Predictions of a model fitted to DFT for possibly hypothetical materials

Crystal; Space group; Method; Estimated band-gap energy [eV]
In-Sn-Au compound In9Sn10Au17; I4/mmm; ML-r²SCAN; 0.00
KSrMoF6; P1; ML-r2SCAN+U; 4.18